{"formula": "Hg6CdZnO8", "sg": "P3m1, No. 156", "xc": "ML-r2SCAN", "CB1–CB2 separation [eV]": 2.05}